We used a machine-learned model to estimate what the named method would give for every value below; these are not calculations or measurements. Some random noise has been added.

If ML-HSE is used for a pair made of Bi incorporated on the O sublattice and Si incorporated on the O sublattice (BiO–SiO) in anatase (TiO2), the resulting pair binding energy (neutral defects, positive if bound) is -0.4 eV.
What does ML-r²SCAN give for the dopant segregation energy (positive if the dopant prefers the semiconductor interior to every interface site) of Zn substituting for Si at the PtIn2 (relaxed from COD 9009697)/Si(111) interface (remark: an idealized interface)? about -2.2 eV.
Here the work of separation (relaxed, with the impurity staying on whichever surface gives the lower energy) for W2C(111) (ζ-Fe2N type) coated with Tl(0001), with 11.5 H atoms per square nanometre at the boundary (remark: this method has passed no lab check, and failed one on pairs that react) is given by ML-r2SCAN+rVV10 as about 0.8 J m-2.
The table lists the ML-r2SCAN+rVV10 impurity-modified work of separation for RuAl(110) on Re-terminated ReB2(0001) (rhenium diboride type) with O at an areal density of 9.8 nm^-2 between them (remark: this method has passed no lab check, and failed one on pairs that react) as 1.70 J m-2.
Within ML-r²SCAN, the segregation energy (energy change on moving the dopant from inside the semiconductor to its most stable interface site) for the Mg/SiGe(001) interface with an extra Li atom between lattice sites (remark: an idealized interface) comes to -1.27 eV.
In the case of the interface between Rh(111) and Hf-terminated SrHfO3(101) (orthorhombic perovskite type) containing a sheet density of 3.8e14 B atoms per cm² (remark: this method failed a lab check: a work of adhesion's change between two substrates), the impurity-modified work of separation from ML-r2SCAN+rVV10 is 2.2 J m-2.
Using ML-HSE, we find that the binding energy (positive if they attract) (between neutral defects) for Co on Ga's site next to Na on Ga's site in zinc-blende GaAs (F-43m) is 0.5 eV.
Going by ML-HSE, the binding energy of the complex (positive means attraction) for neutral pair from neutral constituents for the strontium-zinc pair (Sr_W–Zn_i) in tungstenite (WS2) (#194) should be 2.1 eV.
The ML-HSE value of the E_b for neutral defects (positive means attraction) for the Na-Nb pair (Na_i–Nb_i) in alpha-quartz silica is about 0.3 eV.
System: a cluster of three Mg substituted next to a vacancy in diamond cubic silicon (Fd$\bar{3}$m) after capturing a single Ag interstitial; functional: ML-HSE; neutral-interstitial binding energy: 3.2 eV.
We consider a vacant site bordered by one Bi in substitutional positions in Si with an interstitial Ru atom attached, for which the ML-HSE interstitial binding energy (relative to the existing neutral cluster and a distant neutral interstitial, positive if bound) is 3.2 eV.
As for the nearest-neighbour configuration of substitutional H on the S site and one Al atom adsorbed on the sheet in 1L-MoS2, the pairing energy (isolated neutral defects minus neutral pair, positive if bound) with ML-HSE comes out at 1.7 eV.
Q: What is the ML-HSE binding energy of the complex (neutral defects, positive if bound) for the Co–Bi complex (Co_{i}–Bi_{Si}) in zinc blende SiGe (an ordered alloy)? A: about 0.53 eV.
The ML-HSE result for the trapping energy (energy released when the neutral cluster binds one more neutral interstitial) of the defect in diamond-cubic germanium made by adding interstitial H to a monovacancy with two Si substituted in its first shell is 2.3 eV.
The value we adopt for the ML-HSE pair dissociation energy (energy needed to split the neutral pair into isolated neutral defects) of a single Ti adatom with an extra F atom on the monolayer as its nearest neighbour in 1L-MoS2 is 5.1 eV.
